Rough figures, taken from calculations and perturbed at random

Within approximate r2SCAN, the F_O-V_O pair carrying total charge +3 in In2O3 (bixbyite) (remark: The guest and the vacancy have formal charges of one sign, so they may repel, and be kept together only by the definition) is found to have a rate-limiting migration barrier (in all three dimensions) of 1.37 eV.

Within approximate HSE06, a complex of a boron atom occupying a germanium site and a silicon vacancy in zinc-blende SiGe (an ordered alloy) is found to have an energy gain upon B_Ge(-1) + v_Si(+1) + h⁺ → B_Ge–v_Si(+1) of 0.14 eV.

A complex of boron on the silicon site and a missing silicon atom in 4H-SiC [P63mc] was studied in approximate HSE06 (remark: B_Si–v_Si(-4) may not be converged; B_Si–v_Si can rearrange into a lower defect; v_Si can rearrange into a lower defect), where its complex binding energy for total charge -4 equals -0.71 eV.

Be replacing a Ga atom paired with Zn on the Ga site in wurtzite GaN [P63mc] was studied in approximate HSE06, where its binding energy of the complex formed via Be_Ga(0) + Zn_Ga(-1) → Be_Ga–Zn_Ga(-1) equals -0.31 eV.

Within approximate HSE06, Li on Zn's site next to N on Se's site in zinc-blende ZnSe [F-43m] is found to have a binding energy of the pair in charge state -2 of -0.47 eV.

Within approximate HSE06, the In_Zn-N_O complex in wurtzite ZnO [P63mc] is found to have a thermodynamic +1/0 level above the valence band of 0.63 eV.

An empty Mo lattice site adjacent to the Ta-on-Mo substitution in bulk 2H-MoS2 was studied in approximate HSE06, where its transition level above valence band (-1/-2) equals 0.76 eV.

Hf on La's site next to Sr on La's site in hexagonal La2O3 [P-3m1] was studied in approximate HSE06, where its stabilization energy of the pair in Hf_La(+1) + Sr_La(0) → Hf_La–Sr_La(+1) equals 0.62 eV.

Ge migration by the vacancy mechanism in Al2O3 [C2/m] (θ-phase, on Al's site, paired with a vacancy of Al, charge -2) was studied in approximate r2SCAN, where its long-range migration barrier (along [0 1 0]) equals 2.81 eV.

Within approximate HSE06, the Ca vacancy next to an extra, interstitial F atom in CaF2 [Fm-3m] is found to have a pair binding energy (v_Ca(-2) + F_i(0) → v_Ca–F_i(-2)) of 0.09 eV.

Within approximate HSE06, the +3 state of mobile interstitial Mo in ZnS (zinc-blende, unpaired electrons: 3) is found to have a hopping barrier for long-range diffusion (in all three dimensions) of 1.68 eV.

A nearest-neighbor pair of Si on the Ga site and F in place of one O atom in β-Ga2O3 was studied in approximate HSE06, where its binding energy (positive if they attract) (F_O(+1) + Si_Ga(+1) → F_O–Si_Ga(+2)) equals -0.7 eV.

A single N vacancy paired with one Ca atom in place of a host Al atom at nearest-neighbour distance in w-AlN was studied in approximate HSE06, where its +1/0 transition level relative to the CBM (downward) equals 4.11 eV.

Substitutional S on the O site as a nearest neighbour of the F interstitial in low quartz (SiO2) was studied in approximate HSE06, where its transition level above valence band (+1/0) equals 2.31 eV.

One H atom in an interstitial position in the first coordination shell of Au on the Si sublattice in silicon was studied in approximate HSE06, where its binding energy (positive if they attract) (Au_Si(-1) + H_i(+1) → Au_Si–H_i(0)) equals 0.93 eV.

Within approximate HSE06, Ta on the Zr sublattice next to one Ga atom in place of a host Zr atom in baddeleyite (ZrO2) (remark: the host may rearrange around Ga_Zr–Ta_Zr(+2); the host may rearrange around Ga_Zr(+1)) is found to have a binding energy (positive if they attract) (Ga_Zr(+1) + Ta_Zr(+1) → Ga_Zr–Ta_Zr(+2)) of 0.21 eV.